Surrogate-model predictions

compound  symmetry  case  functional  remark  result
bulk 2H-MoS2  -  nearest-neighbor pair of substitutional silicon on the sulfur sublattice and an O_S substitution  ML-HSE06  -  binding energy associated with O_S(0) + Si_S(-1) → O_S–Si_S(-1) 0.12 eV
β-Si3N4  -  Sn on the Si sublattice paired with C occupying one N site at nearest-neighbour distance  estimated HSE06  shallow levels aren't counted  position of the 0/-1 level above the VBM 2.06 eV
α-quartz GeO2  P3121  Mg on Ge's site next to interstitial Fe  surrogate HSE06  -  binding energy (attraction positive) for Mg_Ge(0) + Fe_i(+2) → Mg_Ge–Fe_i(+2) 1.75 eV
HfO2  Pca21  Y_Hf substitutional defect and substitutional Sn on the Hf site side by side  ML-HSE06  shallow levels aren't counted  transition level above valence band (+1/0) 0.49 eV